Estimated by a model fitted to DFT

We ran ML-estimated r²SCAN+rVV10 on I4/mcm Ta₅Si₃(110) covered by P6₃/mmc Pr(0001) and found that its work of interfacial separation is 3.08 J m-2. When P6/mmm ScB₂(0001) covered by Pm3̄m PrCd(111) is calculated with ML-estimated r²SCAN+rVV10, the work of interfacial separation is 3.87 J m-2. When Fm-3m Co(110) on Cmcm DyCl3(001) is calculated with ML-estimated r²SCAN+rVV10 (remark: this method failed a lab check: work of separation), the work of interfacial separation is 0.88 J m-2. We ran ML-estimated r²SCAN+rVV10 on Cmcm HfGe2(001) on P-3m1 PtSe2(0001) and found that its work of interfacial separation is 0.77 J m-2. We ran ML-estimated r²SCAN+rVV10 on Aem2 Ta3S2(010) on I4/mmm TiH2(112) and found that its work of interfacial separation is 1.35 J m-2. We ran ML-estimated r²SCAN+rVV10 on I4/mmm Sr₃Ti₂O₇(001) covered by I4₁/amd YSi₂(101) (remark: this method failed a lab check: work of separation) and found that its work of interfacial separation is 1.33 J m-2. We ran ML-estimated r²SCAN+rVV10 on Na(110) on top of Ti-terminated Ti₃SiC₂(0001) (remark: this method has passed no lab check, and failed one on pairs that react) and found that its work of separation (WoS) is 1.29 J m-2. We ran ML-estimated r²SCAN+rVV10 on P3̄1m BaSb₂O₆(112̄0) covered by P3̄m1 Ti₂O(101̄0) (remark: this method failed a lab check: work of separation) and found that its work of interfacial separation is 4.72 J m-2. When R3̄c IrF₃(0001) covered by I4/mmm NbPd₃(112) is calculated with ML-estimated r²SCAN+rVV10 (remark: this method failed a lab check: work of separation), the work of interfacial separation is 2.89 J m-2. We ran ML-estimated r²SCAN+rVV10 on F4̄3m GaSb(110) covered by P2₁/m Nb₂Se₃(101̄) (remark: this method failed a lab check: work of separation) and found that its work of interfacial separation is 0.3 J m-2. We ran ML-estimated r²SCAN+rVV10 on F4̄3m BeSe(110) covered by P6₃/mmc Os(0001) (remark: this method failed a lab check: work of separation) and found that its work of interfacial separation is 1.67 J m-2. When Fd3̄m ZrW₂(100) covered by Pnma TiSi(110) is calculated with ML-estimated r²SCAN+rVV10, the work of interfacial separation is 4.24 J m-2.